Crystal	Theory	Remark	Conduction band offset (barrier for electrons) [eV]
amorphous Ta0.7Mg0.3O1.25N0.53 on monolayer MoS2	ML-r²SCAN with hybrid band edges	a learned potential made the glass; this method failed a lab check	1.22
ZrxHf1−xO2 (x = 0.9)–4H-SiC interface	ML-r²SCAN with hybrid band edges	a learned potential made the glass; this method failed a lab check	0.34
Ta0.7Si0.3O2.35–InGaSb2 interface	ML-r²SCAN with hybrid band edges	a learned potential made the glass; this method failed a lab check	2.20
Ti0.6La0.4O1.31N0.33–germanium interface	ML-r²SCAN with hybrid band edges	a learned potential made the glass; this method failed a lab check	1.62
amorphous Ga0.6Zr0.4O1.7 on GaN	ML-r²SCAN with hybrid band edges	a learned potential made the glass; this method failed a lab check	1.10
Mg0.9Hf0.1O1.1–gallium arsenide interface	ML-r²SCAN with hybrid band edges	a learned potential made the glass; this method failed a lab check	1.65
SixTi1−xO2 (x = 0.7)–indium phosphide interface	ML-r²SCAN with hybrid band edges	a learned potential made the glass; this method failed a lab check	2.60
amorphous Ta0.6Pr0.4O2.1 on monolayer MoTe2	ML-r²SCAN with hybrid band edges	a learned potential made the glass; this method failed a lab check; 4f levels left out	1.65